Neural-network predictions for real and hypothetical materials (not calculations).

compound; space group; method; heat of formation [eV/atom]
ZnTiSb2O6; P1; ML-r²SCAN+U; -2.02